Predictions of a model fitted to DFT:

Calculations on the (111) facet of BiYTl₂S₄ (P2/m) (from the bulk band edges) with ML-r²SCAN yield an ionization energy of 4.55 eV.
Calculations on the (010) facet of Bi₃V₄P₆O₂₄ (P1̄) (from the bulk band edges) with ML-HSE yield an ionization energy of 5.05 eV.
With ML-r²SCAN+rVV10, we obtain for the (001) facet of CuHoS₂ (Pnma) (from the bulk band edges) (remark: 4f levels left out) an ionization energy of 5.65 eV.
Calculations on the (011) surface of CsScCdTe3 (Cmcm) (from the bulk band edges) with ML-HSE yield an ionization energy of 4.73 eV.